Output of a DFT surrogate for materials that may not exist:

SrCeAu$_{2}$ in Pmn2$_{1}$, orthorhombic by ML-r2SCAN → T$_{vis}$ of a 10 nm film 43.8 %
Ca$_{3}$Pt$_{4}$In$_{4}$ in I$\bar{4}$3m, cubic by ML-r2SCAN → T$_{vis}$ of a 10 nm film 38.1 %
Sc$_{5}$V$_{3}$Cu$_{2}$Ni$_{8}$Au$_{3}$ in Cmm2, orthorhombic by ML-r2SCAN → T$_{vis}$ of a 10 nm film 19.6 %
RhPt$_{3}$Sc$_{8}$ in R$\bar{3}$, rhombohedral by ML-r2SCAN → T$_{vis}$ of a 10 nm film 29.5 %